Machine-learning estimates, not calculations

Calculations on Sr on Si's site next to Zr on Si's site in β-Si3N4 (P63/m) with ML-HSE06 yield a binding energy (positive if they attract) (Sr_Si(-2) + Zr_Si(0) → Sr_Si–Zr_Si(-2)) of 0.3 eV.

With ML-HSE06, we obtain for the (Co$_\text{i}$ + Si$_\text{O}$) complex in monoclinic HfO$_{2}$ (P2$_{1}$/c) a binding energy (positive if they attract) (Si_O(+4) + Co_i(+2) → Si_O–Co_i(+6)) of -1.05 eV.

Calculations on S on O's site next to interstitial Li in alpha-SnO (P4/nmm) with ML-predicted HSE06 yield a binding energy (positive if they attract) (Fermi level at the valence band's top) of 0.12 eV.

With ML-predicted HSE06, we obtain for the (Na$_\text{i}$ + Li$_\text{i}$) complex in 4H-SiC a binding energy (positive if they attract) (Fermi level at the valence band's top) of -0.16 eV.

Calculations on Al on Zr's site next to interstitial Cu in monoclinic ZrO2 (P21/c) with ML-HSE06 yield a binding energy (positive if they attract) (Al_Zr(-1) + Cu_i(+2) → Al_Zr–Cu_i(+1)) of 1.39 eV.

With ML-predicted HSE06, we obtain for the (La$_\text{Ga}$ + As$_\text{Ga}$) complex in zinc-blende GaAs (F-43m) a binding energy (positive if they attract) (As_Ga(+1) + La_Ga(0) → As_Ga–La_Ga(+1)) of 0.17 eV.

Calculations on the (Zn$_\text{Si}$ + Sn$_\text{Si}$) complex in low quartz (SiO$_{2}$) with ML-predicted HSE06 yield a binding energy (positive if they attract) (between neutral defects) of 0.56 eV.

Calculations on the (Co$_\text{i}$ + Hf$_\text{Y}$) complex in bixbyite Y$_{2}$O$_{3}$ with ML-predicted HSE06 yield a binding energy (positive if they attract) (Fermi level at the conduction band's bottom) of 0.27 eV.

With estimated HSE06, we obtain for the (Cu$_\text{i}$ + Ti$_\text{Ga}$) complex in beta-Ga$_{2}$O$_{3}$ a binding energy (positive if they attract) (Fermi level at mid-gap) of -0.27 eV.

With ML-HSE06, we obtain for the (F$_\text{i}$ + V$_\text{Hf}$) complex in ordered Hf$_{0.5}$Zr$_{0.5}$O$_{2}$ (Pc) (alloy with ordered site occupancy) a binding energy (positive if they attract) (v_Hf(-2) + F_i(-1) → v_Hf–F_i(-3)) of 1.53 eV.

Calculations on the (K$_\text{i}$ + Fe$_\text{Zn}$) complex in zinc-blende ZnSe with ML-estimated HSE06 yield a binding energy (positive if they attract) (between neutral defects) of 0.16 eV.

Calculations on the (Cu$_\text{i}$ + O$_\text{Al}$) complex in alpha-Al$_{2}$O$_{3}$ with ML-predicted HSE06 yield a binding energy (positive if they attract) (O_Al(-1) + Cu_i(+1) → O_Al–Cu_i(0)) of 2.75 eV.

With estimated HSE06, we obtain for the (Ta$_\text{Zn}$ + C$_\text{Zn}$) complex in wurtzite ZnO (P6$_{3}$mc) a binding energy (positive if they attract) (C_Zn(0) + Ta_Zn(+1) → C_Zn–Ta_Zn(+1)) of 1.07 eV.

With surrogate HSE06, we obtain for the (Sb$_\text{Cd}$ + Ca$_\text{Cd}$) complex in sphalerite-type CdTe a binding energy (positive if they attract) (Ca_Cd(0) + Sb_Cd(+1) → Ca_Cd–Sb_Cd(+1)) of 0.1 eV.

With ML-estimated HSE06, we obtain for the (Si$_\text{Be}$ + C$_\text{Be}$) complex in bromellite (BeO) a binding energy (positive if they attract) (C_Be(+2) + Si_Be(+2) → C_Be–Si_Be(+4)) of -2.34 eV.

Calculations on the (Ta$_\text{In}$ + Sc$_\text{In}$) complex in zinc-blende InP with ML-estimated HSE06 yield a binding energy (positive if they attract) (Sc_In(0) + Ta_In(0) → Sc_In–Ta_In(0)) of 0.04 eV.

With surrogate HSE06, we obtain for the (Li$_\text{i}$ + Ti$_\text{In}$) complex in cubic In$_{2}$O$_{3}$ a binding energy (positive if they attract) (Ti_In(+1) + Li_i(+1) → Ti_In–Li_i(+2)) of -0.24 eV.

Calculations on N on Ge's site next to interstitial Cu in diamond-cubic Ge (Fd-3m) with ML-estimated HSE06 yield a binding energy (positive if they attract) (N_Ge(-1) + Cu_i(+1) → N_Ge–Cu_i(0)) of 1.11 eV.

Calculations on the (Be$_\text{Mg}$ + Ba$_\text{Mg}$) complex in Mg1 O1 (Fm-3m) with estimated HSE06 yield a binding energy (positive if they attract) (Ba_Mg(0) + Be_Mg(0) → Ba_Mg–Be_Mg(0)) of 0.73 eV.

With ML-estimated HSE06, we obtain for the (Cr$_\text{i}$ + Zn$_\text{Al}$) complex in wurtzite AlN a binding energy (positive if they attract) (Fermi level at mid-gap) of 1.01 eV.

Calculations on the (N$_\text{i}$ + Li$_\text{i}$) complex in wurtzite GaN with ML-predicted HSE06 yield a binding energy (positive if they attract) (Li_i(+1) + N_i(0) → Li_i–N_i(+1)) of 0.52 eV.

With surrogate HSE06, we obtain for the (Ta$_\text{Hf}$ + Ag$_\text{Hf}$) complex in hafnon (HfSiO$_{4}$) a binding energy (positive if they attract) (Ag_Hf(-2) + Ta_Hf(+1) → Ag_Hf–Ta_Hf(-1)) of 0.77 eV.

With ML-estimated HSE06, we obtain for the (Ta$_\text{Si}$ + C$_\text{Si}$) complex in zinc-blende Si$_{0.5}$Ge$_{0.5}$ (F-43m) (alloy with ordered site occupancy) a binding energy (positive if they attract) (Fermi level at the valence band's top) of 0.14 eV.

With ML-estimated HSE06, we obtain for Al on W's site next to Ta on W's site in 2H-WS2 (P63/mmc) a binding energy (positive if they attract) (Al_W(-2) + Ta_W(-1) → Al_W–Ta_W(-3)) of -1.03 eV.